Estimates, from a fitted model

ML-estimated fundamental band gap [eV]
KEuBr₃: 3.0
Sr₃TeBi₂O₉: 2.6
HgAl2Te4 (I-4): 1.8
CdAgPS₄: 2.7
Na₃Ta₂NbO₉: 3.6
BiGa3(BO3)4 (R32): 4.2
GdGaAs₂: 0.75
Ca₂Zn₀.₀₅Co₀.₉₅WO₆: 2.4